Estimated by a model fitted to DFT

| Compound | Theory | Remark | Work of separation (WoS) [J/m^2] |
|---|---|---|---|
| tetragonal Mo5Si3 (110) deposited on cubic ScPd3 (110) | estimated r²SCAN+rVV10 | - | 3.83 |
| P63/mmc Zn(0001) on P-421m BaS3(001) | estimated r²SCAN+rVV10 | this method failed a lab check: work of separation | 0.6 |
| 3C-Ag (111) deposited on cubic Laves phase LuIr2 (110) | estimated r²SCAN+rVV10 | - | 2.68 |
| orthorhombic PdSi (011) deposited on wurtzite-derived Zn2PN3 (100) | estimated r²SCAN+rVV10 | this method failed a lab check: work of separation | 1.78 |
| cubic TiRu (100) deposited on cubic V3Ge (100) | estimated r²SCAN+rVV10 | - | 4.92 |
| fcc Cu (110) deposited on tetragonal Hf3Si2 (100) | estimated r²SCAN+rVV10 | - | 3.91 |
| tetragonal TiAl (110) deposited on cubic Si (110) | estimated r²SCAN+rVV10 | this method failed a lab check: work of separation | 2.81 |
| P63/mmc Ti2GaN(0001) on Fm-3m KCl(110) | estimated r²SCAN+rVV10 | this method failed a lab check: work of separation | 0.56 |
| R-3m Bi(0001) on P63/mmc WB2(0001) | estimated r²SCAN+rVV10 | - | 1.59 |
| monoclinic Pt3Si (10-1) deposited on orthorhombic SrSnO3 (001) | estimated r²SCAN+rVV10 | this method failed a lab check: work of separation | 1.68 |
| NaCl-type InTe (110) deposited on tetragonal CuGaS2 (110) | estimated r²SCAN+rVV10 | this method failed a lab check: work of separation | 0.58 |
| hexagonal ZrNi3 (0001) deposited on tetragonal Zr2Ni (110) | estimated r²SCAN+rVV10 | - | 4.57 |